Estimated by a model fitted to DFT

Calculations on LuS(100) [Fm3̄m] on a BaSnO₃(100) [Pm3̄m] substrate with estimated r2SCAN+rVV10 (remark: this method failed a lab check: work of separation) yield a work of separation of 3.1 J/m².
Calculations on NbN(101̄1) [P6̄m2] on a TiAl(101) [P4/mmm] substrate with estimated r2SCAN+rVV10 yield a work of separation of 3.55 J/m².
Calculations on ThNi₂(101̄1) [P6/mmm] on a SrS(100) [Fm3̄m] substrate with estimated r2SCAN+rVV10 (remark: this method failed a lab check: work of separation) yield a work of separation of 0.86 J/m².
With estimated r2SCAN+rVV10, we obtain for Ti₈C₅(011̄5) [R3̄m] on an AlTi₄N₃(0001) [P6₃/mmc] substrate a work of separation of 3.95 J/m².
Calculations on the Ta(110)/Co-terminated CoSi(111) interface with estimated r2SCAN+rVV10 (remark: this method has passed no lab check, and failed one on pairs that react) yield a work of separation of 4.51 J/m².
With estimated r2SCAN+rVV10, we obtain for Pnma PtSi(011) on Fm-3m KH(100) (remark: this method failed a lab check: work of separation) a work of separation of 1 J/m².
Calculations on HfH₂(112) [I4/mmm] on a Li(111) [Im3̄m] substrate with estimated r2SCAN+rVV10 yield a work of separation of 1.56 J/m².
With estimated r2SCAN+rVV10, we obtain for Fm-3m InTe(111) on P-3m1 CaCd2P2(10-11) (remark: this method failed a lab check: work of separation) a work of separation of 0.59 J/m².